Output of a DFT surrogate for materials that may not exist

Crystal; Theory; Remark; Work of separation [J/m²]
P63/mmc Ho(0001) on F-43m CdTe(110), fit 2; ML-r2SCAN+rVV10; this method failed a lab check; 1.77
Pnma Ru2Si(001) on Pnma SrRuO3(100); ML-r2SCAN+rVV10; this method failed a lab check; 2.67
film of D022 NbGa3(112) on rhombohedral Ga2O3(01-12); ML-r2SCAN+rVV10; this method failed a lab check; 1.72
Pm-3m KHgF3(100) on P63/mmc WB2(0001); ML-r2SCAN+rVV10; this method failed a lab check; 3.96
film of fcc Pt(111) on monoclinic MgGeO3(11-1); ML-r2SCAN+rVV10; this method failed a lab check; 1.06
film of cubic C(110) on orthorhombic RuAs2(010), fit 2; ML-r2SCAN+rVV10; this method failed a lab check; 2.73
film of cubic PdCu3(111) on fcc Cu(111), fit 4; ML-r2SCAN+rVV10; this method failed a lab check; 3.53
P4132 Mo3Al2C(100) on P213 RhGe(100); ML-r2SCAN+rVV10; this method failed a lab check; 3.45
film of monoclinic As2Se3(010) on cubic BeS(110); ML-r2SCAN+rVV10; this method failed a lab check; 0.22
film of tetragonal Fe2B(101) on fcc Pt(111); ML-r2SCAN+rVV10; this method failed a lab check; 4.47
film of half-Heusler ThNiSn(110) on tetragonal Ti5Si4(001); ML-r2SCAN+rVV10; this method failed a lab check; 3.00
film of body-centered tetragonal In(110) on α-B6O(0001); ML-r2SCAN+rVV10; this method failed a lab check; 2.11
film of orthorhombic CaNb2O4(010) on hexagonal BeO(11-20); ML-r2SCAN+rVV10; this method failed a lab check; 0.65
film of tetragonal FePd(001) on cubic FeS2(100); ML-r2SCAN+rVV10; this method failed a lab check; 2.75
film of cubic ZrMo2(111) on B2 HoMg(110); ML-r2SCAN+rVV10; this method failed a lab check; 3.77
R3m NiS(02-21) on P21 Te2O5(001); ML-r2SCAN+rVV10; this method failed a lab check; 0.69